Compound; Theory; Remark; Density ρ [g cm⁻³]
amorphous Ta39Ag37W24 oxide; ML-r²SCAN+rVV10; a learned potential made the glass; 7.51